Neural-network predictions:

With ML-r2SCAN+rVV10, we obtain for monoclinic Mg5TeSe3S (space group C2/m, No. 12) (temperature: 300) an isotopically pure average lattice thermal conductivity at room temperature (r2SCAN, BTE) of 3 W m-1 K-1. Calculations on monoclinic Y4Sb2AsTe (space group P2/m, No. 10) with ML-r2SCAN+rVV10 yield a predicted energy gap of 0.0 eV. Calculations on amorphous Ga39Zn34Hf27 oxide with ML-r2SCAN+rVV10 (remark: a learned potential made the glass) yield a density ρ of 6.7 g cm⁻³. With ML-r2SCAN+rVV10 with HSE06 band edges, we obtain for a cubic TiW(111) [bcc (111)] contact to orthorhombic SnS(100) (remark: this method failed a lab check) an electron Schottky barrier of 0.3 eV. With ML-r2SCAN+rVV10, we obtain for an orthorhombic AlGaN2(100) [wurtzite (11-20)]/rhombohedral CdCl2(0001) junction (remark: this method failed a lab check) a separation work of 0.3 J m⁻². Calculations on Pb(001) on Y2Si2O7(110) (thortveitite structure) with ML-r2SCAN+rVV10 (remark: this method failed a lab check) yield an ideal work of separation (W_sep) of 0.4 J m⁻². Calculations on a (0001) slab of hexagonal Tm5MgIn3 (space group P63/mcm, No. 193) with ML-DFT (r2SCAN) yield an E_vac − EF of 3.1 eV. Calculations on NaGd2AgCl8 (space group C2/c) with ML-r2SCAN+rVV10 yield a static relative permittivity of 8. Calculations on a HfSn/AlGaN2(10-10) stack with ML-r2SCAN with HSE06 band edges (remark: this method failed a lab check) yield an electron Schottky barrier of 1.3 eV. Calculations on a cubic V3Si(110)/cubic CdSe(110) junction with ML-r2SCAN+rVV10 (remark: this method failed a lab check) yield a separation work of 2.5 J m⁻². With ML-r2SCAN and HSE06, we obtain for HoTm7O16 (space group Fd-3m) a high-frequency dielectric constant of 3.7. Calculations on a neutral vacancy on the O sublattice in triclinic Sc4CuAs3O12 (space group P-1, No. 2) (O-rich limit) with ML-DFT (r2SCAN) yield an E_f of 3.5 eV. With ML-DFT (r2SCAN), we obtain for a neutral vacancy on the N sublattice in monoclinic C3H5N7O2 (space group Cc, No. 9) (N-rich limit) an E_f of 0.4 eV. Calculations on a-Ga33Te57S10 with ML-r2SCAN with HSE06's shift (remark: a learned potential made the glass; this method failed a lab check) yield a predicted Tauc gap of 0.8 eV. Calculations on monoclinic V2CoRhGe2 (space group Pm, No. 6) (at a temperature of 300 K) with ML-DFT (r2SCAN) yield an isotopically pure lattice thermal conductivity of 19 W m-1 K-1. Calculations on the (100) surface of Hg3SrS4 (space group P-43m) with an ML model of the study of adsorption in HSE06 (starting from r2SCAN+rVV10's structures) yield an energy of oxygen adsorption with the Heyd–Scuseria–Ernzerhof (HSE06) functional of 2.4 eV. With ML-DFT (r2SCAN), we obtain for monoclinic AlS5 (space group P21/m, No. 11) an electronic contribution to the dielectric constant from r2SCAN of 5.6. With ML-hybrid DFT (HSE06), we obtain for a (010) slab of orthorhombic Fr2SrCaBi2 (space group Pmc21, No. 26) (from the bulk band edges) an ionisation energy of 2.3 eV. Calculations on Pnma GeSe(100) on Cmcm ScGe2(010) with ML-r2SCAN+rVV10 (remark: this method failed a lab check) yield a separation work of 1.3 J m⁻². With ML-r2SCAN+rVV10 with HSE06 band edges, we obtain for the Re(0001)/scheelite-structured HfGeO4(112) interface an electron Schottky barrier of 2.7 eV. With ML-r2SCAN+rVV10, we obtain for a (100) slab of orthorhombic FeSb2 (space group Pnnm, No. 58) an E_vac − EF of 4.6 eV. Calculations on Y2ScInS6 (space group Ibam) with ML-r2SCAN+rVV10 yield an E_f of -1.9 eV per atom. With ML-r2SCAN+rVV10, we obtain for a-B0.44Mg0.32Sr0.24O0.431N0.526 (remark: a learned potential made the glass) a modulus of elasticity in tension of 70 GPa. With ML-DFT (r2SCAN), we obtain for SrMgCdAs2 (space group P3m1) a predicted energy gap of 1.2 eV.